Machine-learning estimates, not calculations

## pyroxene-type BiGaO3(001)/rhombohedral Bi2Te3(0001)
surrogate r2SCAN+rVV10 results
work per unit area to separate the interface into two free surfaces: 0.3 J/m²

## Pm-3m TbMg(100) on P21/c La2Si2O7(011)
surrogate r2SCAN+rVV10 results
remark: this method failed a lab check: work of separation
work per unit area to separate the interface into two free surfaces: 1.8 J/m²

## cubic Co2MnGa(110)/cubic YZn(110)
surrogate r2SCAN+rVV10 results
work per unit area to separate the interface into two free surfaces: 3.2 J/m²

## body-centered tetragonal In(101)/cubic YPd3(100)
surrogate r2SCAN+rVV10 results
work per unit area to separate the interface into two free surfaces: 3.1 J/m²